Machine-learning estimates, not calculations

[estimated r2SCAN+rVV10] Sm(0001) (P63/mmc)/Si3Ge(112) (P-4m2) [diamond structure (110)] stack (remark: this method failed a lab check: work of separation): ideal work of separation = 2.98 J/m²
[estimated r2SCAN+rVV10] I4/m Ti5Se4(110) on R-3m LiPb(11-20): ideal work of separation = 0.79 J/m²
[estimated r2SCAN+rVV10] LaCd(110) (Pm-3m)/MgPd(110) (Pm-3m) stack: ideal work of separation = 2.04 J/m²
[estimated r2SCAN+rVV10] Mo3Ge(100) (Pm-3n)/ZrRu(110) (Pm-3m) stack: ideal work of separation = 3.82 J/m²
[estimated r2SCAN+rVV10] TiB(001) (Pnma)/CuI(110) (F-43m) stack (remark: this method failed a lab check: work of separation): ideal work of separation = 1.68 J/m²
[estimated r2SCAN+rVV10] ZrH2(101) (I4/mmm)/ZnWO4(110) (P2/c) stack (remark: this method failed a lab check: work of separation): ideal work of separation = 1.65 J/m²
[estimated r2SCAN+rVV10] RuO2(110) (P42/mnm)/HfO2(111) (Fm-3m) stack (remark: this method failed a lab check: work of separation): ideal work of separation = 1.45 J/m²
[estimated r2SCAN+rVV10] Cu(111) (Fm-3m)/SrZn2As2(0001) (P-3m1) stack (remark: this method failed a lab check: work of separation): ideal work of separation = 1.58 J/m²